Estimates for ideal, clean interfaces

P6/mmm MgB2(0001) on Fm-3m Al(111) by ML-estimated r2SCAN+rVV10 -> work of separation 3.36 J/m²
cubic Bi2Sn2O7(110)/orthorhombic YF3(010) interface by ML-estimated r2SCAN+rVV10 -> work of separation 0.53 J/m²
cubic RhSi(110)/orthorhombic Ca3SiO(001) interface by ML-estimated r2SCAN+rVV10 (remark: this method failed a lab check: work of separation) -> work of separation 2.12 J/m²
δ-TaNi3(010)/tetragonal BaTiO3(210) interface by ML-estimated r2SCAN+rVV10 (remark: this method failed a lab check: work of separation) -> work of separation 2.62 J/m²
hexagonal BN(0001)/orthorhombic RuSb2(010) interface by ML-estimated r2SCAN+rVV10 -> work of separation 0.35 J/m²
rock-salt ThGe(100)/tetragonal BaTiO3(100) interface by ML-estimated r2SCAN+rVV10 (remark: this method failed a lab check: work of separation) -> work of separation 1.29 J/m²
face-centered cubic Pt(100)/CuAu-type NbIr(100) interface by ML-estimated r2SCAN+rVV10 -> work of separation 5.49 J/m²
cubic YB12(111)/cubic InSb(111)A interface by ML-estimated r2SCAN+rVV10 (remark: this method failed a lab check: work of separation) -> work of separation 1.74 J/m²